Within ML-r2SCAN+rVV10, Cd (0001) bonded to ReO3 (110) (remark: this method failed a lab check) is found to have an interfacial cleavage energy of 0.65 J m⁻². Within ML-r2SCAN+rVV10, Ti(0001) on Si-ended CoSi(111) (FeSi structure) (remark: this method failed a lab check) is found to have an interfacial cleavage energy of 4.84 J m⁻². Rh(001) on YTaO4(−111) (M′-fergusonite structure) was studied in ML-r2SCAN+rVV10 (remark: this method failed a lab check), where its interfacial cleavage energy equals 1.39 J m⁻². Within ML-r2SCAN+rVV10, Rh (111) bonded to ZrC (001) (remark: this method failed a lab check) is found to have an interfacial cleavage energy of 3.57 J m⁻². CuZn (110) bonded to ReO3 (110) was studied in ML-r2SCAN+rVV10 (remark: this method failed a lab check), where its interfacial cleavage energy equals 0.83 J m⁻². Within ML-r2SCAN+rVV10, Pb (001) bonded to W-ended W2B (001) (remark: this method failed a lab check) is found to have an interfacial cleavage energy of 2.43 J m⁻². NiAl (110) bonded to Y2O3 (110) was studied in ML-r2SCAN+rVV10 (remark: this method failed a lab check), where its interfacial cleavage energy equals 1.32 J m⁻². Within ML-r2SCAN+rVV10, Re (0001) bonded to YB-ended YB2 (11−21) (remark: this method failed a lab check) is found to have an interfacial cleavage energy of 3.78 J m⁻². Within ML-r2SCAN+rVV10, Sn (100) bonded to B-ended VB2 (0001) (remark: this method failed a lab check) is found to have an interfacial cleavage energy of 1.72 J m⁻². Within ML-r2SCAN+rVV10, CuAu (101) bonded to ZrSi2 (111) (remark: this method failed a lab check) is found to have an interfacial cleavage energy of 2.34 J m⁻². Al3Sc (111) bonded to LiF (110) was studied in ML-r2SCAN+rVV10 (remark: this method failed a lab check), where its interfacial cleavage energy equals 0.55 J m⁻². CuAu (101) bonded to WSi2 (110) was studied in ML-r2SCAN+rVV10 (remark: this method failed a lab check), where its interfacial cleavage energy equals 2.81 J m⁻². Within ML-r2SCAN+rVV10, W(110) on LaOBr(001) (matlockite structure) (remark: this method failed a lab check) is found to have an interfacial cleavage energy of 0.52 J m⁻². La(001) on Al2O3(11−20) (corundum structure) was studied in ML-r2SCAN+rVV10 (remark: this method failed a lab check), where its interfacial cleavage energy equals 1.73 J m⁻². CuZn (110) bonded to IrO2 (101) was studied in ML-r2SCAN+rVV10 (remark: this method failed a lab check), where its interfacial cleavage energy equals 2.36 J m⁻². Within ML-r2SCAN+rVV10, K (110) bonded to baddeleyite-structured HfO2 (001) (remark: this method failed a lab check) is found to have an interfacial cleavage energy of 0.65 J m⁻². Ir (111) bonded to VC (001) was studied in ML-r2SCAN+rVV10 (remark: this method failed a lab check), where its interfacial cleavage energy equals 3.33 J m⁻². Ni (111) bonded to B-ended ReB2 (0001) was studied in ML-r2SCAN+rVV10 (remark: this method failed a lab check), where its interfacial cleavage energy equals 3.79 J m⁻². Within ML-r2SCAN+rVV10, W (110) bonded to VSi2 (11−21) (remark: this method failed a lab check) is found to have an interfacial cleavage energy of 4.76 J m⁻². Mg(0001) on CaF2(110) (fluorite structure) was studied in ML-r2SCAN+rVV10 (remark: this method failed a lab check), where its interfacial cleavage energy equals 0.44 J m⁻². Within ML-r2SCAN+rVV10, Sb(0001) on MgGa2O4(001) (spinel structure) (remark: this method failed a lab check) is found to have an interfacial cleavage energy of 0.36 J m⁻². Sn (100) bonded to quartz-structured GeO2 (0001) was studied in ML-r2SCAN+rVV10 (remark: this method failed a lab check), where its interfacial cleavage energy equals 0.31 J m⁻². Within ML-r2SCAN+rVV10, Cu (001) bonded to C54-structured TiSi2 (111) (remark: this method failed a lab check) is found to have an interfacial cleavage energy of 2.86 J m⁻². Within ML-r2SCAN+rVV10, RuAl(110) on GeO2(0001) (quartz structure) (remark: this method failed a lab check) is found to have an interfacial cleavage energy of 0.59 J m⁻².